A fitted model's guesses for materials that may not exist.

[ML-r²SCAN shifted to the HSE06 gap] GdBi2O4Br in P4/mmm: n (E ∥ c, λ = 589 nm) = 2.32
[ML-r²SCAN] Y3Rh2Mg in P4/mmm: universal anisotropic index = 0.41
[ML-r²SCAN + spin-orbit coupling] HfAg2TeSe6 in R-3: hole-band spin splitting = 0.00 meV
[ML-r²SCAN+rVV10] Tl2PbIn2Br6 in C2/m: E(VB) − E(VB−1) = 0.547 eV